A fitted model's guesses for possibly hypothetical materials

Se on As's site in SbAsSe3 (space group C2/m) was studied in ML-r²SCAN+rVV10 with HSE06 band edges (remark: further charges may be stable), where its transition level above valence band (0/-1) equals 0.31 eV.
A La-on-Ba substitution in BaZnAsH (space group #129) was studied in ML-DD-RSH-CAM (remark: further charges may be stable), where its transition level above valence band (0/-1) equals 1.50 eV.
Within ML-r²SCAN with HSE06 band edges, a Ta-on-Be substitution in ZnBeGe2N4 (space group #82) (remark: further charges may be stable) is found to have a transition level above valence band (0/-1) of 3.82 eV.
Within ML-HSE06, a C-on-P substitution in Zn2Sn2AsP3 (space group #5) (remark: further charges may be stable) is found to have a transition level above valence band (0/-1) of 0.02 eV.
An In-on-At substitution in Li3CuAt4 (space group #121) was studied in ML-DD-RSH-CAM (remark: further charges may be stable), where its transition level above valence band (0/-1) equals 3.01 eV.
A Li-on-Ca substitution in CaCuO2 (space group #62) was studied in ML-HSE06 (remark: further charges may be stable), where its transition level above valence band (0/-1) equals 0.27 eV.
Bi on the Ba site in Ba2BiPdO6 (space group #12) was studied in ML-r²SCAN with HSE06 band edges (remark: further charges may be stable), where its transition level above valence band (0/-1) equals 1.48 eV.
N on O's site in Al2Si2O7 (space group C2/c) was studied in ML-HSE06 (remark: further charges may be stable), where its transition level above valence band (0/-1) equals 3.01 eV.
Sr on Ag's site in InAg2GaS4 (space group I-42m) was studied in ML-r²SCAN with HSE06 band edges (remark: further charges may be stable), where its transition level above valence band (0/-1) equals 1.80 eV.
Within ML-HSE06, a F self-interstitial in KCuZrF7 (space group #63) (remark: further charges may be stable) is found to have a transition level above valence band (0/-1) of 1.59 eV.
As on Se's site in CdSe (space group P63mc) was studied in ML-HSE06 (remark: further charges may be stable), where its transition level above valence band (0/-1) equals 0.69 eV.
An O self-interstitial in C4H16N2O10 (space group #2) was studied in ML-r²SCAN with HSE06 band edges (remark: further charges may be stable), where its transition level above valence band (0/-1) equals 3.02 eV.
A Ti-on-Al substitution in K3Al2As3 (space group #11) was studied in ML-r²SCAN+rVV10 with HSE06 band edges (remark: further charges may be stable), where its transition level above valence band (0/-1) equals 1.75 eV.
Ga on the Al site in Sr2GaAlSe5 (space group #36) was studied in ML-r²SCAN+rVV10 with HSE06 band edges (remark: further charges may be stable), where its transition level above valence band (0/-1) equals 2.08 eV.
Within ML-HSE06, Li on Cd's site in CdSiP2 (space group I-42d) (remark: further charges may be stable) is found to have a transition level above valence band (0/-1) of 0.02 eV.
Within ML-HSE06, N on O's site in PdSeO3 (space group C2/m) (remark: further charges may be stable) is found to have a transition level above valence band (0/-1) of 1.69 eV.